# Approximate values from a learned model for possibly hypothetical materials (not calculations)

amorphous Ti38Co36Al26 oxide by ML-r2SCAN+rVV10 (remark: a learned potential made the glass) → formation energy -2.81 eV/atom
Ag (elemental silver), dilute Cr impurity by ML-r2SCAN → heat of solution from its element 0.70 eV
film of crystalline V<sub>3</sub>Al on amorphous HfO<sub>2</sub>, with 2 O/nm² at the interface by ML-r2SCAN (remark: a learned potential made the glass) → unrelaxed work of separation 3.24 J/m²
ZrCuSb<sub>2</sub> in P4/nmm, (102) surface by ML-r2SCAN+rVV10 → surface energy 0.99 J/m²
a-Pb<sub>34</sub>Te<sub>51</sub>S<sub>15</sub> by ML-r2SCAN+rVV10 (remark: a learned potential made the glass) → Young's modulus 22.1 GPa
P63/mmc Ti2AlN(0001) on P63/mmc AgGaO2(10-10) by ML-r2SCAN+rVV10 with HSE06 band edges (remark: this method failed a lab check) → electron barrier 0.29 eV
Rb2CdCl4 in I4/mmm, Na on Cd's site, in the growth that favours it most by ML-r2SCAN+rVV10 with HSE06 band edges (remark: further charges may be stable) → formation energy with Fermi level in mid gap 0.04 eV
Fe on AlGaAs2(110) by ML-r2SCAN → interface energy 3.62 J/m²
Sr3Fe6Si12Sn2Ir12 in I-42m by ML-HSE06 → predicted band gap 0.00 eV
δ-NbN(100) contact to La<sub>2</sub>Hf<sub>2</sub>O<sub>7</sub>(110) by ML-r2SCAN+rVV10 with HSE06 band edges (remark: this method failed a lab check) → electron barrier 1.66 eV
Y<sub>2</sub>ScS<sub>3</sub> in P-3m1 by ML-r2SCAN+rVV10 → bulk modulus 105 GPa
MgRu<sub>2</sub>Ir<sub>3</sub> in P4/mmm by ML-r2SCAN → plasma frequency 6.68 eV
NaZn<sub>2</sub>NpSe<sub>4</sub> in I4/mmm by ML-r2SCAN → predicted band gap 0.00 eV
CaGa<sub>2</sub>As<sub>2</sub>(10-14) on top of La<sub>2</sub>Zr<sub>2</sub>O<sub>7</sub>(110) by ML-r2SCAN+rVV10 with HSE06 band edges → valence offset (film less substrate) 4.56 eV
KH(100)/Ge(100) stack, fit 2 by ML-r2SCAN+rVV10 (remark: this method failed a lab check) → work of separation 0.77 J/m²
K<sub>2</sub>HgO<sub>2</sub>(001)/orthorhombic BaTiO<sub>3</sub>(010) stack by ML-r2SCAN+rVV10 (remark: this method failed a lab check) → work of separation 0.35 J/m²
LiO(10-12) on top of RuSi(100) by ML-r2SCAN+rVV10 with HSE06 band edges → valence offset (film less substrate) -1.96 eV
Li<sub>2</sub>PdSi in P6<sub>3</sub>/mmc by ML-r2SCAN → formation energy -0.48 eV per atom
a-Ge<sub>39</sub>S<sub>28</sub>Te<sub>33</sub> by ML-r2SCAN (remark: a learned potential made the glass) → static dielectric constant 17.3
BaBrClO6 in P-3, (01-11) surface by ML-r2SCAN → ionization potential 7.40 eV
Nb in Im-3m, dilute Cu solute by ML-r2SCAN → heat of solution from its element 0.46 eV
AlZn<sub>7</sub>GaAg<sub>4</sub> in Pmm2, Al_Zn–Zn_Al double antisite, charge: 0 by ML-r2SCAN → energy to exchange two nearby atoms -0.15 eV
film of Au<sub>3</sub>Ba on amorphous Al<sub>2</sub>O<sub>3</sub> by ML-r2SCAN (remark: a learned potential made the glass; this method failed a lab check) → effective work function 3.46 eV
Li3CuS8 in P21/c, neutral Cu vacancy, Cu-rich by ML-r2SCAN+rVV10 → formation energy 1.07 eV
MgCd<sub>4</sub>Te<sub>5</sub> in Pa-3, temperature: 300 by ML-r2SCAN+rVV10 → mean lattice thermal conductivity with one isotope of each element at 300 K by the Boltzmann equation in r2SCAN 2.22 W/(m K)
Ca<sub>2</sub>ZnN<sub>2</sub> in C2/m, (001) surface, from the bulk band edges by ML-HSE06 → ionization potential 2.75 eV
MgZr<sub>6</sub>RhN<sub>9</sub> in Cmmm by ML-r2SCAN → bulk modulus 218 GPa
single-layer GaSe supported on Sb(01-12) by ML-r2SCAN+rVV10 → unrelaxed work of separation 0.29 J/m²
GaGeTe(0001) on top of SrCaGe(100) by ML-r2SCAN+rVV10 with HSE06 band edges → valence offset (film less substrate) -0.58 eV
Hg<sub>5</sub>Zn<sub>7</sub>S<sub>12</sub> in C2, (10-1) surface, from the bulk band edges by ML-HSE06 → ionization potential 6.40 eV
Pb4SbTe2 in R-3m by ML-r2SCAN → shear modulus 16.7 GPa
CuMnAs(110)/SnS<sub>2</sub>(0001) stack by ML-r2SCAN+rVV10 (remark: this method failed a lab check) → work of separation 1.03 J/m²